orthorhombic La6Pb4O13 (Iba2), F_i defect; an ML model of the study of a defect (r2SCAN, against HSE06's band edges) (remark: further charges may be stable); defect formation energy at mid-gap under the most favorable growth conditions: -0.1 eV
wurtzite-stannite Cu2HgSiSe4, Tm on Cu's site, in the growth that favours it most; ML-r2SCAN with HSE06 band edges (remark: further charges may be stable); defect formation energy E^f for a mid-gap Fermi level: 1.9 eV
CuHg2BSe4 (I-4), Cu on B's site, in the growth that favours it most; ML-r2SCAN+rVV10 with HSE06 band edges (remark: further charges may be stable); defect formation energy E^f for a mid-gap Fermi level: 0.5 eV
monoclinic ordered Cs2.25Rb0.75TlAt4 (C2/c), H_i defect; an ML model of the study of a defect (r2SCAN+rVV10, against HSE06's band edges) (remark: further charges may be stable); defect formation energy at mid-gap under the most favorable growth conditions: 1.8 eV
cubic ordered Cd0.875Zn0.125Te (F-43m), Ni_Zn defect, at the allowed chemical potentials that minimize its formation energy; ML-r2SCAN+rVV10 with HSE06 band edges (remark: further charges may be stable); defect formation energy E^f for a mid-gap Fermi level: 0.7 eV
monoclinic silicon disulfide (SiS2) (P21/c), Cl_S defect, at the allowed chemical potentials that minimize its formation energy; ML-r2SCAN with HSE06 band edges (remark: further charges may be stable); defect formation energy E^f for a mid-gap Fermi level: 1.2 eV
monoclinic Al3YN4 (Cm), Va_N defect, at the allowed chemical potentials that minimize its formation energy; ML-r2SCAN with HSE06 band edges (remark: further charges may be stable); defect formation energy E^f for a mid-gap Fermi level: -0.1 eV
tetragonal AlCdCuTe3 (I-42d), Te_i defect, at the allowed chemical potentials that minimize its formation energy; ML-r2SCAN with HSE06 band edges (remark: further charges may be stable); defect formation energy E^f for a mid-gap Fermi level: 2.2 eV
monoclinic Al2Ga4AuAg2Li3O12 (C2/m), vanadium substitutional on Ga; an ML model of the study of a defect (r2SCAN, against HSE06's band edges) (remark: further charges may be stable); defect formation energy at mid-gap under the most favorable growth conditions: 1.6 eV
moskvinite YNa2KSi6O15, Nb_Y defect, at the allowed chemical potentials that minimize its formation energy; ML-r2SCAN with HSE06 band edges (remark: further charges may be stable); defect formation energy E^f for a mid-gap Fermi level: 0.5 eV
rhombohedral Ga4CdAs4S (R3m), Va_As defect, at the allowed chemical potentials that minimize its formation energy; ML-r2SCAN with HSE06 band edges (remark: further charges may be stable); defect formation energy E^f for a mid-gap Fermi level: 2.1 eV
monoclinic strontium selenite (SrSeO3) (P21/m), Ga_Sr defect, at the allowed chemical potentials that minimize its formation energy; ML-r2SCAN with HSE06 band edges (remark: further charges may be stable); defect formation energy E^f for a mid-gap Fermi level: 2.2 eV
Mg5SeTe4 (I4/mmm), Mg vacancy, in the growth that favours it most; ML-r2SCAN with HSE06 band edges (remark: further charges may be stable); defect formation energy E^f for a mid-gap Fermi level: 0.2 eV
tetragonal silica (SiO2) (P42/mnm), Pd_i defect; an ML model of the study of a defect (r2SCAN, against HSE06's band edges) (remark: further charges may be stable); defect formation energy at mid-gap under the most favorable growth conditions: 8.7 eV
orthorhombic ZrInCuSe3 (Cmcm), Sn_In defect, at the allowed chemical potentials that minimize its formation energy; ML-r2SCAN with HSE06 band edges (remark: further charges may be stable); defect formation energy E^f for a mid-gap Fermi level: 0.3 eV
orthorhombic ordered Cd0.5Zn0.5Se (Pmn21), Li_Cd defect, at the allowed chemical potentials that minimize its formation energy; ML-r2SCAN+rVV10 with HSE06 band edges (remark: further charges may be stable); defect formation energy E^f for a mid-gap Fermi level: 0.0 eV
monoclinic Sn2LiP3O10 (P21/c), Ge_P defect; an ML model of the study of a defect (r2SCAN, against HSE06's band edges, with one trapped carrier's self-interaction removed) (remark: further charges may be stable); defect formation energy at mid-gap under the most favorable growth conditions: 1.0 eV
Sr7Mg2Zn5Te14 (Fmmm), Te on Zn's site, in the growth that favours it most; ML-r2SCAN+rVV10 with HSE06 band edges (remark: further charges may be stable); defect formation energy E^f for a mid-gap Fermi level: 1.4 eV
orthorhombic zirconium trisulfide (ZrS3) (Cmcm), Cl_S defect, at the allowed chemical potentials that minimize its formation energy; ML-r2SCAN+rVV10 with HSE06 band edges (remark: further charges may be stable); defect formation energy E^f for a mid-gap Fermi level: 0.5 eV
Cu2HfTe2Se (C2/m), Se vacancy, in the growth that favours it most; ML-r2SCAN with HSE06 band edges (remark: further charges may be stable); defect formation energy E^f for a mid-gap Fermi level: 2.9 eV
orthorhombic BeCdS2 (Pna21), H_i defect, at the allowed chemical potentials that minimize its formation energy; ML-r2SCAN with HSE06 band edges (remark: further charges may be stable); defect formation energy E^f for a mid-gap Fermi level: 1.9 eV
monoclinic As2Se2S (C2/m), Va_As defect, at the allowed chemical potentials that minimize its formation energy; ML-r2SCAN+rVV10 with HSE06 band edges (remark: further charges may be stable); defect formation energy E^f for a mid-gap Fermi level: 0.2 eV
orthorhombic In3YO6 (Ibam), Ca_Y defect, at the allowed chemical potentials that minimize its formation energy; ML-r2SCAN with HSE06 band edges (remark: further charges may be stable); defect formation energy E^f for a mid-gap Fermi level: 1.3 eV
orthorhombic ordered GeTe0.25Se0.75 (Pmn21), Si_Se defect; an ML model of the study of a defect (r2SCAN+rVV10, against HSE06's band edges) (remark: further charges may be stable); defect formation energy at mid-gap under the most favorable growth conditions: 1.6 eV